Estimated by a model fitted to DFT

monoclinic PbTi3O7(001)/cubic AgCl(100) stack by estimated r2SCAN+rVV10 → work of separation 0.6 J/m²
Pnma Ca2Ge(100) on F-43m CdTe(100) by estimated r2SCAN+rVV10 → work of separation 1.08 J/m²
In(101)/Si-terminated W5Si3-type Mo5Si3(110) interface by estimated r2SCAN+rVV10 (remark: this method has passed no lab check, and failed one on pairs that react) → work of separation 1.47 J/m²
Au(001)/ZrO2(001) (tetragonal zirconia type) interface by estimated r2SCAN+rVV10 (remark: this method failed a lab check: a work of adhesion's change between two substrates) → work of separation 0.64 J/m²
fcc Cu(111)/cubic Cu3Au(111) stack by estimated r2SCAN+rVV10 → work of separation 3.12 J/m²
orthorhombic V3B4(001)/orthorhombic SiSe2(010) stack by estimated r2SCAN+rVV10 (remark: this method failed a lab check: work of separation) → work of separation 2.5 J/m²
La(001)/Y-terminated aluminium diboride-type YB2(0001) interface by estimated r2SCAN+rVV10 (remark: this method has passed no lab check, and failed one on pairs that react) → work of separation 1.6 J/m²
cubic TiW(110) [bcc (110)]/fcc Pt(110) stack by estimated r2SCAN+rVV10 → work of separation 5.8 J/m²
La(001)/rhombohedral trifluoride-type AlF3(01−12) interface by estimated r2SCAN+rVV10 (remark: this method failed a lab check: a work of adhesion's change between two substrates) → work of separation 1.01 J/m²
hexagonal Mo2GaC(0001)/tetragonal ZrO2(001) stack by estimated r2SCAN+rVV10 (remark: this method failed a lab check: work of separation) → work of separation 2.39 J/m²
pyrochlore Bi2Ir2O7(100)/fcc Ag(110) stack by estimated r2SCAN+rVV10 → work of separation 1.23 J/m²
chalcopyrite AgGaTe2(110)/cubic LuNiSb(110) stack by estimated r2SCAN+rVV10 → work of separation 1.75 J/m²
rhombohedral Y2C(10-14)/rock-salt KI(110) stack by estimated r2SCAN+rVV10 (remark: this method failed a lab check: work of separation) → work of separation 0.35 J/m²
hexagonal CuAlO2(10-10)/defect chalcopyrite ZnIn2Se4(100) stack by estimated r2SCAN+rVV10 → work of separation 0.67 J/m²
hexagonal CuS(0001)/tetragonal TiAl3(112) stack by estimated r2SCAN+rVV10 → work of separation 1.94 J/m²
P-3m1 SiTe2(0001) on C2/m TaTe2(20-1) by estimated r2SCAN+rVV10 → work of separation 0.36 J/m²